Task: estimate the ML-DFT-r2SCAN result for Ca18Si5C14 (Pm).
Answer: modulus of elasticity in shear 32.9 GPa

Q: What does ML-DFT-HSE06 give for As2CdN2Th2Zn (R-3m)?
A: The predicted band gap E_g is 1.22 eV.

Q: What does ML-DFT-HSE06 give for the (001) surface of LiBa4Ge2ON5 (P-1) (from the bulk band edges)?
A: The VBM depth below vacuum is 2.41 eV.

Task: estimate the ML model of a learned potential result for a-Sb9Se45Te46.
Answer: ρ 5.24 g/cm^3

Q: What does ML-r2SCAN+rVV10 with HSE06 band edges give for the cubic Si(110)/orthorhombic BaCeO3(001) interface?
A: The ΔE_v (film relative to the substrate) is 2.76 eV.

Q: What does ML-r2SCAN+rVV10 give for amorphous Pb44Al32Zr24 oxide (remark: a learned potential made the glass)?
A: The Young's modulus of elasticity is 59 GPa.

Q: What does ML-DFT-r2SCAN give for a (001) slab of AuKP2 (C2/c)?
A: The adsorption energy of NH3 calculated with the r²SCAN functional is -0.62 eV.

Q: What does ML-DFT-HSE06 give for Gd3CoO6 (Cmc21)?
A: The optical dielectric constant is 4.20.

Task: estimate the ML-DFT-HSE06 result for the (11-2) surface of Y2Pt3O8 (C2/m) (from the bulk band edges).
Answer: VBM depth below vacuum 5.75 eV

Q: What does ML-r2SCAN+rVV10 give for a-S18Te73Zr9 (remark: a learned potential made the glass)?
A: The formation energy per atom (E_form) is -0.11 eV atom⁻¹.

Q: What does ML-DFT-r2SCAN give for Co4Ge6Hf (I-42m)?
A: The incompressibility is 158 GPa.

Q: What does ML-r2SCAN+rVV10 with HSE06 band edges give for P-43m Cu3VSe4(110) on F-43m AlAs(110)?
A: The ΔE_v (film relative to the substrate) is 0.22 eV.

Task: estimate the ML-DFT-HSE06 result for S4SiSn (C2/m).
Answer: predicted band gap E_g 1.82 eV

Q: What does ML-r2SCAN+rVV10 give for As2Ga3Sb (Imm2)?
A: The conduction-band effective mass is 0.060 mₑ.

Task: estimate the ML-DFT-r2SCAN result for a-Al2O3 with a Si metal gate (remark: a learned potential made the glass).
Answer: unrelaxed work of separation 1.81 J/m^2

Q: What does ML-DFT-r2SCAN give for Na4SnIrO6 (C2)?
A: The predicted band gap E_g is 0.25 eV.

Q: What does ML-r2SCAN+rVV10 with HSE06 band edges give for the 4H SiC(10-10)/monoclinic MgWO4(010) interface?
A: The ΔE_v (film relative to the substrate) is 2.97 eV.

Task: estimate the ML-DFT-r2SCAN result for TiAl on Ga2AsP(110).
Answer: areal energy density of the interface 0.29 J/m^2

Q: What does ML-DFT-HSE06 give for Bi2TeO2 (P-3m1)?
A: The optical dielectric constant is 12.7.

Q: What does ML-r2SCAN+rVV10 give for AlBi7S12 (P212121)?
A: The incompressibility is 35.7 GPa.

Q: What does ML-DFT-r2SCAN give for AgCu3SrTiZn (Cc)?
A: The predicted band gap E_g is 0.00 eV.

Task: estimate the ML-DFT-r2SCAN result for B3Ge4In2K2Rh4 (P-6m2).
Answer: modulus of elasticity in shear 34.1 GPa

Q: What does ML-DFT-r2SCAN give for a-HfSiO4 with a V3Ba metal gate (remark: a learned potential made the glass)?
A: The unrelaxed work of separation is 2.05 J/m^2.

Q: What does ML-r2SCAN with hybrid band edges give for a-Pd0.6Al0.4O1.2/GaN (remark: a learned potential made the glass; this method failed a lab check)?
A: The conduction band offset (insulator minus the semiconductor) is 0.35 eV.